{"compound": "LiO17Ta6V7", "space_group": "P4/mmm", "method": "ML-DFT (r2SCAN)", "formation energy [eV per atom]": -2.48}
{"compound": "Nb3Pb/GaN (10-10) Schottky contact", "method": "ML-r²SCAN with HSE06 band edges", "remark": "this method failed a lab check", "Schottky barrier to the conduction band [eV]": 0.92}
{"compound": "amorphous Zr41Sn39Zn20 oxide", "method": "ML-r²SCAN+rVV10", "remark": "a learned potential made the glass", "ΔE_form [eV per atom]": -2.55}
{"compound": "Ge2Hf3S", "space_group": "Immm", "method": "ML-DFT (r2SCAN)", "modulus of rigidity [GPa]": 73}
{"compound": "MgNaO6WY", "space_group": "P21", "method": "ML-DFT (r2SCAN)", "mean linear CTE at room temperature [ppm/°C]": 10.3}
{"compound": "Mg2Si2Zn", "space_group": "P-1", "system": "(111) face", "method": "ML-DFT (r2SCAN)", "specific surface energy [J m⁻²]": 0.69}
{"compound": "LiTcF5", "space_group": "C2/c", "method": "ML-DFT (r2SCAN)", "hole effective mass [m0]": 11.0}
{"compound": "β-barium fluorozirconate", "system": "Na on the Ba site", "method": "ML-hybrid DFT (HSE06)", "remark": "further charges may be stable", "charge-state transition level (0/−1) referenced to the VBM [eV]": 1.32}
{"compound": "Bi2O5Zn2", "space_group": "P21/m", "system": "(001) face", "method": "ML-DFT (r2SCAN)", "specific surface energy [J m⁻²]": 0.28}
{"compound": "AgAsMnO4", "space_group": "Pnma", "system": "at 300 kelvin", "method": "ML-DFT (r2SCAN)", "phonon thermal conductivity of the isotopically pure crystal [W m-1 K-1]": 1.53}
{"compound": "Ti3Pd5 on InGaP2(001)", "method": "ML-r²SCAN with HSE06 band edges", "remark": "this method failed a lab check", "Schottky barrier to the conduction band [eV]": 0.77}
{"compound": "B3Ca4N6Na", "space_group": "Ama2", "method": "ML-DFT (r2SCAN)", "high-frequency dielectric constant": 4.16}
{"compound": "AlCaLaMg", "space_group": "F-43m", "system": "(311) face", "method": "ML-RPBE", "ΔE_O (RPBE) [eV]": -2.78}
{"compound": "As4K2Mo3O20", "space_group": "C2/c", "system": "Si on the O site", "method": "ML-r²SCAN with HSE06 band edges", "remark": "further charges may be stable", "charge-state transition level (0/−1) referenced to the VBM [eV]": 3.39}
{"compound": "amorphous Te53Ta47 oxide", "method": "ML-DFT (r2SCAN)", "remark": "a learned potential made the glass", "total dielectric constant (electronic + ionic)": 21.4}
{"compound": "amorphous In41Sn24Zn20Fe15 oxide", "method": "ML-r²SCAN+rVV10", "remark": "a learned potential made the glass", "density ρ [g/cm^3]": 6.43}